Machine-learning estimates, not calculations

| Compound | Method | Remark | Result |
|---|---|---|---|
| SnSb<sub>2</sub>Te<sub>4</sub> (0001) on a NaCl (110) substrate | ML-estimated r2SCAN+rVV10 | - | work of separation per unit area 0.2 J/m² |
| ZrB<sub>12</sub> (111) on a MgTiO<sub>3</sub> (0001) substrate | ML-estimated r2SCAN+rVV10 | this method failed a lab check: work of separation | work of separation per unit area 1.1 J/m² |
| P4/nmm ZrSiSe(001) on Pm-3m VRh3(100) | ML-estimated r2SCAN+rVV10 | - | work of separation per unit area 2.5 J/m² |
| Pt (111) on a ZrNi<sub>3</sub> (0001) substrate | ML-estimated r2SCAN+rVV10 | - | work of separation per unit area 4.8 J/m² |
| C2/m Nb2Se(001) on Fm-3m Al(110) | ML-estimated r2SCAN+rVV10 | - | work of separation per unit area 1.1 J/m² |
| Ho (10-10) on a BaMg<sub>2</sub>As<sub>2</sub> (10-11) substrate | ML-estimated r2SCAN+rVV10 | this method failed a lab check: work of separation | work of separation per unit area 1.3 J/m² |
| HfSi (001) on a MgAl<sub>2</sub>Se<sub>4</sub> (0001) substrate | ML-estimated r2SCAN+rVV10 | this method failed a lab check: work of separation | work of separation per unit area 0.7 J/m² |
| P63/mmc Co(0001) on Fm-3m NdTe(100) | ML-estimated r2SCAN+rVV10 | - | work of separation per unit area 2.1 J/m² |
| NdSe (100) on a V<sub>3</sub>S (110) substrate | ML-estimated r2SCAN+rVV10 | - | work of separation per unit area 1.9 J/m² |
| Ti<sub>3</sub>InN (100) on a LiH (100) substrate | ML-estimated r2SCAN+rVV10 | this method failed a lab check: work of separation | work of separation per unit area 1.8 J/m² |
| BaBr<sub>2</sub> (001) on a ZnPtF<sub>6</sub> (01-12) substrate | ML-estimated r2SCAN+rVV10 | - | work of separation per unit area 0.4 J/m² |
| AlP (110) on a NaErS<sub>2</sub> (10-11) substrate | ML-estimated r2SCAN+rVV10 | - | work of separation per unit area 0.7 J/m² |
| Nb<sub>3</sub>S<sub>4</sub> (10-10) on a PaN (100) substrate | ML-estimated r2SCAN+rVV10 | - | work of separation per unit area 2 J/m² |
| Fm-3m CaO(100) on Cmcm Sr2Ta2O7(010) | ML-estimated r2SCAN+rVV10 | - | work of separation per unit area 0.7 J/m² |
| SrNbO<sub>3</sub> (100) on a TiH<sub>2</sub> (101) substrate | ML-estimated r2SCAN+rVV10 | - | work of separation per unit area 1.6 J/m² |
| Pnma FeB(110) on Ama2 Sr2SnS4(100) | ML-estimated r2SCAN+rVV10 | this method failed a lab check: work of separation | work of separation per unit area 0.7 J/m² |
| PdHg (110) on a CaZn<sub>2</sub>As<sub>2</sub> (10-11) substrate | ML-estimated r2SCAN+rVV10 | this method failed a lab check: work of separation | work of separation per unit area 1 J/m² |
| ThRh<sub>3</sub> (110) on a V<sub>8</sub>N (110) substrate | ML-estimated r2SCAN+rVV10 | - | work of separation per unit area 5.9 J/m² |
| ZnSiAs<sub>2</sub> (101) on a ZnSe (110) substrate | ML-estimated r2SCAN+rVV10 | - | work of separation per unit area 0.6 J/m² |
| Sr(111) on ZrSi(111) (FeB structure) | ML-estimated r2SCAN+rVV10 | this method has passed no lab check, and failed one on pairs that react | interface separation energy 1.6 J/m² |
| Fm-3m Co2FeGa(111) on Fddd TiSi2(001) | ML-estimated r2SCAN+rVV10 | - | work of separation per unit area 4.5 J/m² |
| ZrNi<sub>3</sub> (10-10) on a TaAs<sub>2</sub> (20-1) substrate | ML-estimated r2SCAN+rVV10 | - | work of separation per unit area 3.5 J/m² |
| TiAl (101) in contact with rock salt-type HfN (001) | ML-estimated r2SCAN+rVV10 | this method has passed no lab check, and failed one on pairs that react | interface separation energy 2.6 J/m² |
| Ca (100) on a cubic ZrO<sub>2</sub> (110) substrate | ML-estimated r2SCAN+rVV10 | this method failed a lab check: work of separation | work of separation per unit area 1.6 J/m² |
| Pna21 BeSiN2(010) on Pnma TcP3(100) | ML-estimated r2SCAN+rVV10 | - | work of separation per unit area 2 J/m² |
| NbAs (103) on a Nb<sub>5</sub>B<sub>6</sub> (010) substrate | ML-estimated r2SCAN+rVV10 | - | work of separation per unit area 4 J/m² |
| Mo (110) in contact with ZrO<sub>2</sub> (100) (polar orthorhombic hafnia type) | ML-estimated r2SCAN+rVV10 | this method failed a lab check: a work of adhesion's change between two substrates | interface separation energy 2.2 J/m² |
| TiRe (100) on an IrO<sub>2</sub> (100) substrate | ML-estimated r2SCAN+rVV10 | - | work of separation per unit area 5.5 J/m² |
| Fm-3m HfN(100) on Fm-3m Ir(110) | ML-estimated r2SCAN+rVV10 | - | work of separation per unit area 3.9 J/m² |
| C2/m NbAs2(001) on Im-3m Na(110) | ML-estimated r2SCAN+rVV10 | - | work of separation per unit area 1.8 J/m² |
| I4/mcm Mo5Ge3(110) on Immm Rb2PtS2(011) | ML-estimated r2SCAN+rVV10 | this method failed a lab check: work of separation | work of separation per unit area 0.6 J/m² |
| CaAg (010) on a RuSb<sub>2</sub> (110) substrate | ML-estimated r2SCAN+rVV10 | this method failed a lab check: work of separation | work of separation per unit area 1.6 J/m² |